Predictions of a model fitted to DFT for real and hypothetical materials (not simulated directly):

ML-r²SCAN run on triclinic gallium scandium arsenide (GaScAs2) in P-1, triclinic, at 300 K finished: isochoric volumetric heat capacity = 1.8 MJ/(m³ K)
ML-r²SCAN+rVV10 shifted to the HSE06 gap run on monoclinic Cs1 N1 Te1 in P21/c, monoclinic finished: 589 nm refractive index = 2.5